Values estimated by a neural network (not first-principles results):

compound; symmetry; functional; phonon free energy at 298 K [meV/atom]
Al5As3S3; Pmm2; ML-r2SCAN; 11
CaSnTaO6 (calcium tin tantalum oxide); R-3; ML-r2SCAN; 29
Co2InPtO6; R3; ML-r2SCAN+U; 46
GeMg2Te4; P1; ML-r2SCAN+rVV10; -45
Y2BNbO7; Imma; ML-r2SCAN+U; 54
Mn2TaNiO6 (manganese tantalum nickel oxide); P1; ML-r2SCAN+U; 38
Ag2BScTe4; I-4; ML-r2SCAN+rVV10; -46
La-Ru-In compound LaRu4In12; Imm2; ML-r2SCAN; -47
Sn3O4F4; Aem2; ML-r2SCAN+rVV10; 34
MnNO2; P-1; ML-r2SCAN+rVV10; 55
As5BaSc3Se3Sr; P2/m; ML-r2SCAN+rVV10; -31
Ag2AlS4Sb; Pmn2_1; ML-r2SCAN; -26